Surrogate-model predictions for materials that may not exist:

According to ML-r²SCAN+U shifted to the HSE06 gap, BrO4Pr3 (Cmcm, No. 63) has an optical birefringence (λ → ∞) of 0.0241.
According to ML-r²SCAN shifted to the HSE06 gap, calcium zinc oxysulfide (Pbca, No. 61) has an optical birefringence (λ → ∞) of 0.068.
At the ML-r²SCAN+U shifted to the HSE06 gap level, Li3BiNi2O6 (Fddd) shows an optical birefringence (λ → ∞) of 0.077.
According to ML-r²SCAN shifted to the HSE06 gap, AgCl4Na (I4/mcm, No. 140) has an optical birefringence (λ → ∞) of 0.40.
According to ML-r²SCAN+rVV10 shifted to the HSE06 gap, C17H18N2S2 (P-1) has an optical birefringence (λ → ∞) of 0.37.
According to ML-r²SCAN+rVV10 shifted to the HSE06 gap, AuI7 (P-1) has an optical birefringence (λ → ∞) of 1.55.
At the ML-r²SCAN+rVV10 shifted to the HSE06 gap level, F6PuY (R-3m, No. 166) shows an optical birefringence (λ → ∞) of 0.0166.
At the ML-r²SCAN+rVV10 shifted to the HSE06 gap level, silicon monoarsenide (C2/m, No. 12) shows an optical birefringence (λ → ∞) of 0.177.
According to ML-r²SCAN+U shifted to the HSE06 gap, CdCs2K2O4 (P-1, No. 2) has an optical birefringence (λ → ∞) of 0.167.
According to ML-r²SCAN shifted to the HSE06 gap, Rb3Li3Mg3Al2O9 (P-1) has an optical birefringence (λ → ∞) of 0.0108.
At the ML-r²SCAN+rVV10 shifted to the HSE06 gap level, C17H15F2O2 (Cc, No. 9) shows an optical birefringence (λ → ∞) of 0.32.
According to ML-r²SCAN+rVV10 shifted to the HSE06 gap, Cl2CuO8 (R-3, No. 148) has an optical birefringence (λ → ∞) of 0.0244.
According to ML-r²SCAN shifted to the HSE06 gap, BaF9Hg2Rb3 (P-3m1, No. 164) has an optical birefringence (λ → ∞) of 0.0020.
According to ML-r²SCAN+rVV10 shifted to the HSE06 gap, CsMgS3Y (P21/m, No. 11) has an optical birefringence (λ → ∞) of 0.065.
According to ML-r²SCAN shifted to the HSE06 gap, Ag4HgPb2Se7 (Cc, No. 9) has an optical birefringence (λ → ∞) of 0.28.
According to ML-r²SCAN shifted to the HSE06 gap, Zr3O3N2 (Cmcm) has an optical birefringence (λ → ∞) of 0.155.
According to ML-r²SCAN+U shifted to the HSE06 gap, LuO6RhSr3 (C2/c, No. 15) has an optical birefringence (λ → ∞) of 0.104.
According to ML-r²SCAN shifted to the HSE06 gap, LiZn4F7 (P1) has an optical birefringence (λ → ∞) of 0.129.
According to ML-r²SCAN+rVV10 shifted to the HSE06 gap, F10H10N2O7S2Zn2 (C2/c, No. 15) has an optical birefringence (λ → ∞) of 0.0243.
According to ML-r²SCAN shifted to the HSE06 gap, Rb2YNiH6 (I4/mmm) has an optical birefringence (λ → ∞) of 0.272.
At the ML-r²SCAN+U shifted to the HSE06 gap level, F7Ti2Tl (P31c, No. 159) shows an optical birefringence (λ → ∞) of 0.0244.
At the ML-r²SCAN shifted to the HSE06 gap level, Be4O3F2 (C2/m) shows an optical birefringence (λ → ∞) of 0.0267.
At the ML-r²SCAN+rVV10 shifted to the HSE06 gap level, BiBrCl3 (C2/m, No. 12) shows an optical birefringence (λ → ∞) of 0.42.
At the ML-r²SCAN+U shifted to the HSE06 gap level, CrVP2O7 (C2) shows an optical birefringence (λ → ∞) of 0.052.
According to ML-r²SCAN shifted to the HSE06 gap, Li3Mg2PaSe6 (C2/m) has an optical birefringence (λ → ∞) of 0.064.
According to ML-r²SCAN+U+rVV10 shifted to the HSE06 gap, I6Si2V (C2/m, No. 12) has an optical birefringence (λ → ∞) of 0.153.
At the ML-r²SCAN+U shifted to the HSE06 gap level, FeO8PbS2 (C2/m, No. 12) shows an optical birefringence (λ → ∞) of 0.0243.
According to ML-r²SCAN shifted to the HSE06 gap with spin–orbit coupling, Ag2CoLuS4 (P2/m, No. 10) has an optical birefringence (λ → ∞) of 0.223.
At the ML-r²SCAN shifted to the HSE06 gap level, H18Li2Na4Os3Ta2 (R-3m, No. 166) shows an optical birefringence (λ → ∞) of 0.191.
According to ML-r²SCAN+U shifted to the HSE06 gap, AgMn2Na3O6 (P1, No. 1) has an optical birefringence (λ → ∞) of 0.206.
At the ML-r²SCAN+rVV10 shifted to the HSE06 gap level, silver aluminum ditelluride (Pna21, No. 33) shows an optical birefringence (λ → ∞) of 0.0230.
According to ML-r²SCAN shifted to the HSE06 gap, ErO6RuSr2 (P21/c, No. 14) has an optical birefringence (λ → ∞) of 0.0216.